Estimates for ideal, clean interfaces

Formula; Theory; Remark; Result
cubic TiN(100) on top of orthorhombic ScGe(111); ML-predicted r²SCAN+rVV10; -; work per unit area to separate the interface into two free surfaces 1.17 J m-2
LaGaO3(010) (orthorhombic perovskite type)–Hf(0001) interface; ML-predicted r²SCAN+rVV10; this method failed a lab check: a work of adhesion's change between two substrates; reversible work per unit area to separate the interface into two free surfaces 4.02 J m-2
HfO2(001) (baddeleyite structure)–Os(0001) interface; ML-predicted r²SCAN+rVV10; this method failed a lab check: a work of adhesion's change between two substrates; reversible work per unit area to separate the interface into two free surfaces 1.57 J m-2
P-3m1 Ti2O(0001) on Fm-3m ZrC(100); ML-predicted r²SCAN+rVV10; -; work per unit area to separate the interface into two free surfaces 3.62 J m-2
P-6m2 ZrTe(10-11) on Pnnm Pd2B(101); ML-predicted r²SCAN+rVV10; -; work per unit area to separate the interface into two free surfaces 2.81 J m-2
P63/mmc Li3As(10-11) on P3121 B2O3(01-11); ML-predicted r²SCAN+rVV10; -; work per unit area to separate the interface into two free surfaces 0.99 J m-2
Fm-3m LaS(100) on C2/m Ni3Sn4(001); ML-predicted r²SCAN+rVV10; -; work per unit area to separate the interface into two free surfaces 1.71 J m-2
cubic LaPb3(100) on top of cubic perovskite RbCaF3(100); ML-predicted r²SCAN+rVV10; this method failed a lab check: work of separation; work per unit area to separate the interface into two free surfaces 0.6 J m-2
orthorhombic RuB2(100) on top of tetragonal TiAl3(112); ML-predicted r²SCAN+rVV10; -; work per unit area to separate the interface into two free surfaces 3.59 J m-2
cubic LaPt2(111) on top of hexagonal Ti2GaC(0001); ML-predicted r²SCAN+rVV10; -; work per unit area to separate the interface into two free surfaces 3.48 J m-2
tetragonal Zr9S2(001) on top of tetragonal K2PdCl4(001); ML-predicted r²SCAN+rVV10; this method failed a lab check: work of separation; work per unit area to separate the interface into two free surfaces 1.77 J m-2
cubic YH2(111) on top of tetragonal Zr2Ni(110); ML-predicted r²SCAN+rVV10; -; work per unit area to separate the interface into two free surfaces 2.04 J m-2
orthorhombic PtGeSe(010) on top of cubic Cs2GeF6(110); ML-predicted r²SCAN+rVV10; -; work per unit area to separate the interface into two free surfaces 0.22 J m-2
hexagonal Pt2Ge(10-11) on top of rhombohedral SrZrN2(10-14); ML-predicted r²SCAN+rVV10; this method failed a lab check: work of separation; work per unit area to separate the interface into two free surfaces 2.04 J m-2
BaF2(111) (fluorite type)–Li(110) interface; ML-predicted r²SCAN+rVV10; this method failed a lab check: a work of adhesion's change between two substrates; reversible work per unit area to separate the interface into two free surfaces 0.58 J m-2
hexagonal TiB2(0001) on top of cubic PrB6(111); ML-predicted r²SCAN+rVV10; -; work per unit area to separate the interface into two free surfaces 4.26 J m-2
R-3 TiNb3O6(10-11) on R-3m CuInO2(11-20); ML-predicted r²SCAN+rVV10; -; work per unit area to separate the interface into two free surfaces 1.3 J m-2
trigonal Ta2C(10-10) on top of orthorhombic Nb2B3(010); ML-predicted r²SCAN+rVV10; -; work per unit area to separate the interface into two free surfaces 5.47 J m-2
hexagonal TiB2(0001) on top of cubic SrF2(111); ML-predicted r²SCAN+rVV10; this method failed a lab check: work of separation; work per unit area to separate the interface into two free surfaces 0.89 J m-2
Im-3m Cr(110) on I-4 ZnIn2Te4(100); ML-predicted r²SCAN+rVV10; this method failed a lab check: work of separation; work per unit area to separate the interface into two free surfaces 1.4 J m-2
P21/m TaS3(10-1) on R-3m RbHoS2(10-14); ML-predicted r²SCAN+rVV10; this method failed a lab check: work of separation; work per unit area to separate the interface into two free surfaces 0.31 J m-2
tetragonal CoPt(001) on top of tetragonal Ta2Ni(110); ML-predicted r²SCAN+rVV10; -; work per unit area to separate the interface into two free surfaces 5.43 J m-2
Pmmn Cu3Al(021) on Fm-3m NaBr(100); ML-predicted r²SCAN+rVV10; this method failed a lab check: work of separation; work per unit area to separate the interface into two free surfaces 0.52 J m-2
hexagonal Zr(0001) on top of Fe2P-type Pd2Si(10-10); ML-predicted r²SCAN+rVV10; -; work per unit area to separate the interface into two free surfaces 4.09 J m-2